Estimated by a model fitted to DFT

The Cr_{i}–Ti_{Si} complex in 4H-SiC was studied in ML-hybrid DFT (HSE06) (remark: shallow levels aren't counted), where its transition level above valence band (0/-1) equals 2.98 eV.
The W_{Hf}–Ti_{Hf} complex in monoclinic HfO2 in P21/c was studied in surrogate hybrid DFT (HSE06), where its binding energy (positive if they attract) (Fermi level at mid-gap) equals 0.16 eV.
Within surrogate hybrid DFT (HSE06), the C_{i}–Ga_{Si} complex in alpha-quartz SiO2 is found to have a binding energy (positive if they attract) (Ga_Si(-1) + C_i(0) → Ga_Si–C_i(-1)) of 0.46 eV.
Within ML-estimated hybrid DFT (HSE06), the Li_{i}–Zr_{Ga} complex in GaAs is found to have a binding energy (positive if they attract) (Zr_Ga(+1) + Li_i(+1) → Zr_Ga–Li_i(+2)) of -0.26 eV.
Within surrogate hybrid DFT (HSE06), O on N's site next to Ta on Al's site in wurtzite AlN in P63mc (remark: shallow levels aren't counted) is found to have a transition level above valence band (0/-1) of 4.67 eV.
Within ML-DFT (r2SCAN), yttrium-vacancy-assisted migration of yttrium-site niobium in bixbyite Y2O3 in Ia-3 (charge state -1) is found to have a migration barrier of 3.29 eV.
The Pd_{Si}–In_{Si} complex in Si was studied in ML-estimated hybrid DFT (HSE06) (remark: shallow levels aren't counted), where its transition level above valence band (0/-1) equals 0.76 eV.
Within ML-hybrid DFT (HSE06), the V_{Sn}–Mg_{Sn} complex in α-SnO in P4/nmm is found to have a binding energy (positive if they attract) (between neutral defects) of 0.44 eV.
Within surrogate hybrid DFT (HSE06), the Sb_{B}–In_{B} complex in c-BN is found to have a binding energy (positive if they attract) (Fermi level at the conduction band's bottom) of 0.45 eV.
Within ML-predicted hybrid DFT (HSE06), B on Al's site next to F on O's site in alpha-Al2O3 in R-3c is found to have a binding energy (positive if they attract) (between neutral defects) of 1.93 eV.
Within ML-estimated hybrid DFT (HSE06), a pair made of an interstitial vanadium atom and oxygen-site fluorine in β-Ga2O3 is found to have a binding energy (positive if they attract) (F_O(+1) + vanadium_i(+3) → F_O–vanadium_i(+4)) of -1.07 eV.
Within ML-estimated hybrid DFT (HSE06), the Zr_{La}–Na_{Al} complex in rhombohedral AlLaO3 is found to have a binding energy (positive if they attract) (Fermi level at the valence band's top) of 0.35 eV.
Within ML-estimated hybrid DFT (HSE06), a pair made of an interstitial vanadium atom and hafnium-site lutetium in hafnon (HfSiO4) (remark: shallow levels aren't counted) is found to have a transition level below conduction band (+1/0) of 3.2 eV.
Within surrogate hybrid DFT (HSE06), the Ca_{Ge}–Au_{Ge} complex in Ge is found to have a binding energy (positive if they attract) (Fermi level at mid-gap) of 1.12 eV.
Within surrogate hybrid DFT (HSE06), the V_{N}–Se_{N} complex in GaN is found to have a binding energy (positive if they attract) (Se_N(+1) + v_N(0) → Se_N–v_N(+1)) of 0.58 eV.
Chromium hopping between interstitial positions in fluorite-type CaF2 in Fm-3m (charge state +3) was studied in estimated DFT (r2SCAN), where its migration barrier equals 2.46 eV.
The Zr_{O}–Te_{O} complex in ZrSiO4 in I41/amd was studied in ML-estimated hybrid DFT (HSE06) (remark: shallow levels aren't counted), where its transition level above valence band (+6/+4) equals 1.48 eV.
Se migration by the vacancy mechanism in MgO in Fm-3m (rock-salt, on O's site, paired with a vacancy of O, charge 0) was studied in estimated hybrid DFT (HSE06), where its migration barrier equals 4.85 eV.
The V_{Si}–Br_{Si} complex in zincblende SiGe in F-43m (ordered arrangement of the alloy atoms) was studied in ML-predicted hybrid DFT (HSE06) (remark: shallow levels aren't counted), where its transition level above valence band (+1/0) equals 0.35 eV.
Within ML-hybrid DFT (HSE06), the S_{O}–C_{Zr} complex in ZrHfO4 in Pc (ordered arrangement of the alloy atoms) is found to have a binding energy (positive if they attract) (C_Zr(-2) + S_O(0) → C_Zr–S_O(-2)) of 2.02 eV.
The V_{O}–Y_{Be} complex in wurtzite BeO was studied in estimated hybrid DFT (HSE06), where its binding energy (positive if they attract) (between neutral defects) equals 4.23 eV.
Within ML-hybrid DFT (HSE06), In on Ce's site next to interstitial N in ceria (CeO2) in Fm-3m (remark: shallow levels aren't counted) is found to have a transition level above valence band (+1/0) of 1.97 eV.
The Ti_{Si}–Cd_{Si} complex in β-Si3N4 was studied in ML-estimated hybrid DFT (HSE06), where its binding energy (positive if they attract) (between neutral defects) equals 0.38 eV.
The Na_{Ge}–F_{O} complex in alpha-quartz GeO2 was studied in estimated hybrid DFT (HSE06), where its binding energy (positive if they attract) (F_O(+1) + Na_Ge(-2) → F_O–Na_Ge(-1)) equals 3.16 eV.
Within ML-predicted DFT (r2SCAN), niobium-vacancy-assisted migration of niobium-site oxygen in Nb is found to have a migration barrier of 0.99 eV.
C on O's site next to interstitial N in hexagonal La2O3 in P-3m1 was studied in ML-predicted hybrid DFT (HSE06), where its binding energy (positive if they attract) (C_O(+6) + N_i(+1) → C_O–N_i(+7)) equals 0.03 eV.
Within ML-DFT (r2SCAN), tin hopping between interstitial positions in zincblende ZnS in F-43m (charge state 0) is found to have a migration barrier of 0.75 eV.
The Mo_{Ti}–Be_{Ti} complex in tetragonal TiSrO3 in I4/mcm was studied in estimated hybrid DFT (HSE06), where its binding energy (positive if they attract) (Be_Ti(0) + Mo_Ti(+2) → Be_Ti–Mo_Ti(+2)) equals 0.15 eV.
The Zn_{Ti}–Sc_{Ti} complex in rutile TiO2 was studied in estimated hybrid DFT (HSE06) (remark: shallow levels aren't counted), where its transition level above valence band (0/-1) equals 0.49 eV.
Within surrogate hybrid DFT (HSE06), the Zr_{Cu}–P_{O} complex in cuprite Cu2O is found to have a binding energy (positive if they attract) (P_O(0) + Zr_Cu(+1) → P_O–Zr_Cu(+1)) of 0.56 eV.
Within ML-hybrid DFT (HSE06), a vacancy of Ga next to interstitial Ni in zinc-blende GaP in F-43m (remark: shallow levels aren't counted) is found to have a transition level below conduction band (-2/-3) of 0.45 eV.